According to ML-r2SCAN, La3CuGa2 (P4/mmm) has a longitudinal sound velocity of 3.61 km s⁻¹.
According to ML-r2SCAN, ZrSc6MnCu4Mo3 (Pmm2) has a longitudinal sound velocity of 5.11 km s⁻¹.
According to ML-r2SCAN, LiClF4 (I-4, no. 82) has a longitudinal sound velocity of 3.36 km s⁻¹.
At the ML-r2SCAN level, LaSnO (P4/nmm, no. 129) shows a longitudinal sound velocity of 4.06 km s⁻¹.
According to ML-r2SCAN, Cu5In2Al (I4/mmm, no. 139) has a longitudinal sound velocity of 4.44 km s⁻¹.
According to ML-r2SCAN, Ba2Nb2In (I4/mmm, no. 139) has a longitudinal sound velocity of 2.92 km s⁻¹.
According to ML-r2SCAN, ScI3 (Fm-3m) has a longitudinal sound velocity of 2.43 km s⁻¹.
According to ML-r2SCAN, Mg15Sc5ZnSb6 (P4mm) has a longitudinal sound velocity of 5.06 km s⁻¹.
At the ML-r2SCAN+rVV10 level, La2TiNbV3O12 (C2/m, no. 12) shows a longitudinal sound velocity of 7.08 km s⁻¹.
According to ML-r2SCAN, GdFe6Al6 (Immm, no. 71) has a longitudinal sound velocity of 6.37 km s⁻¹.
According to ML-r2SCAN, RbPd2F5 (Pnma, no. 62) has a longitudinal sound velocity of 3.11 km s⁻¹.
According to ML-r2SCAN, La2CoNi2 (Immm, no. 71) has a longitudinal sound velocity of 3.40 km s⁻¹.